Note: every value here is a machine-learned estimate of the named method's result; none was calculated or measured. Some random noise has been added.

With the ML-estimated r2SCAN functional, the energy of segregation (dopant at the optimal interface site minus dopant in the semiconductor) for a single As atom replacing Si at the V3Ge/Si(001) interface (remark: an idealized interface) works out to -0.4 eV.
Estimated defect-defect binding energy for W occupying one In site immediately neighbouring a vacancy on the Ga sublattice in InGaAs2 (remark: all defects neutral) (ML-estimated HSE06): 0.7 eV.
As for an interstitial F atom adjacent to one Cl atom in an interstitial position in zinc-blende GaSb, the neutral-pair binding energy with ML-estimated HSE06 comes out at 1.4 eV.
For Pd on the Ge sublattice with Na substituting for Si as its nearest neighbour in SiGe, ordered as zinc blende (the real alloy is random), the ML-estimated HSE06 pair stabilization energy (energy saved by combining two neutral defects into a neutral complex) is 1.82 eV.
Next is an extra Cl atom between lattice sites at the buried interface of La2Ni3-covered Si(110) (remark: an idealized interface), where ML-estimated r2SCAN puts the segregation energy per dopant atom at -4.8 eV.
For the Cr3Ga/Si(001) interface with an extra Nb atom between lattice sites (remark: an idealized interface), we find the ML-estimated r2SCAN energy of segregation (dopant at the optimal interface site minus dopant in the semiconductor) to be about -3.04 eV.
Entry for an overlayer of Co(0001) on rock salt-type LiF(001) with 7.9 Si atoms per square nanometre at the buried interface (remark: this method failed a lab check: a work of adhesion's change between two substrates): ML-estimated r2SCAN+rVV10 film-substrate work of separation (including relaxation, with the impurity remaining on the surface where it is more stable) = about 0.36 J/m2.
ML-estimated r2SCAN | the Pb(001)/Si-ended Mo3Si(110) (A15 structure) interface after the addition of H at an areal density of 6.4 nm^-2 (remark: not checked against measurements) | impurity-modified work of separation | 0.8 J/m2
The short answer is that the ML-estimated HSE06 trapping energy (energy released when the neutral cluster binds one more neutral interstitial) for a vacancy decorated with four Ga on adjacent substitutional sites in Si after capturing Hf at an interstitial site is about 1.5 eV.
Within the ML-estimated r2SCAN+rVV10 approximation, the impurity-modified work of separation for the Pt(001)/scheelite-type SrMoO4(112) boundary decorated with 8.4 atoms of N per square nanometre (remark: this method failed a lab check: a work of adhesion's change between two substrates) takes the value 0.5 J/m².
Next is the interface between K(110) and rock salt-type TaN(110) containing B at 10.6 atoms per nm² (remark: not checked against measurements), where ML-estimated r2SCAN puts the relaxed work of separation (impurity left on the energetically preferred surface) at 1.2 J/m².
